Ba2CuO2Cl (R-3m, No. 166), oxygen self-interstitial (O_i) | ML-HSE06 (remark: further charges may be stable) | (1+/0) charge transition level above the VBM 0.43 eV
MgSb2 (P4_32_12, No. 96), carbon-for-antimony substitution (CSb) | ML-r²SCAN with HSE06 band edges (remark: further charges may be stable) | (1+/0) charge transition level above the VBM 0.27 eV
MgSnN2 (magnesium tin nitride) (I-42d, No. 122), rhodium-for-magnesium substitution (RhMg) | ML-HSE06 (remark: further charges may be stable) | (1+/0) charge transition level above the VBM 1.72 eV
Ag2CdGeSe4 (I-42m, No. 121), tellurium-for-germanium substitution (TeGe) | ML-r²SCAN+rVV10 with HSE06 band edges (remark: further charges may be stable) | (1+/0) charge transition level above the VBM 0.44 eV